Estimated by a model fitted to DFT

estimated r2SCAN+rVV10 run on tin(IV) fluoride (001) [I4/mmm] grown on barium magnesium tungstate (100) [Fm-3m] finished: work of separation (WoS) = 0.68 J/m²
estimated r2SCAN+rVV10 run on Pnma SrH2(011) on I4/mcm CsN3(100) finished: work of separation (WoS) = 0.76 J/m²
estimated r2SCAN+rVV10 run on R-3m As(0001) on Pmmm KAuO2(011) (remark: this method failed a lab check: work of separation) finished: work of separation (WoS) = 0.41 J/m²
estimated r2SCAN+rVV10 run on yttrium phosphide (100) [Fm-3m] grown on alumina(0001) [R-3c] (remark: this method failed a lab check: work of separation) finished: work of separation (WoS) = 1.43 J/m²